Within ML-DFT (r2SCAN), the (10-13) surface of BiTlO2 (space group P63/mmc) is found to have a half the trace of the surface stress tensor (tensile positive) of 0.25 N/m.
Fr2CuF6 (space group I4/mmm) was studied in ML-DFT (r2SCAN), where its net magnetization equals 0.022 μB/atom.
Within ML-r2SCAN+rVV10, BaLiAsO4 (space group I-4) is found to have a hole eff. mass (ab plane) of 6.8 m_e.
Within ML-DFT (r2SCAN), Sr6ZrO8 (space group Fm-3m) is found to have a slope of E_g versus pressure of 23 meV/GPa.
Within ML-DFT (r2SCAN), MnFe3Ge2 (space group P-3m1) is found to have a spin polarization of the current of 36 %.
Within ML-r2SCAN+SOC, Sm2GeO5 (space group P21/c) (remark: 4f levels left out) is found to have a r2SCAN band gap with spin-orbit coupling of 4.59 eV.
Within ML-DFT (r2SCAN), AgGaAl4 (space group Cmcm) is found to have a spectral reflectance R(λ) at 550 nm of 83.8 %.
C14H16Al2S (space group P-1) was studied in ML-r2SCAN+rVV10, where its valence band DOS mass equals 7.0 m_e.